| Formula | Functional | Remark | Conduction band discontinuity (insulator relative to the semiconductor) [eV] |
|---|---|---|---|
| a-Si$_{0.9}$Ga$_{0.1}$O$_{1.67}$N$_{0.19}$/Si$_{3}$Ge interface | ML-r2SCAN with hybrid band edges | a learned potential made the glass; this method failed a lab check | 2.83 |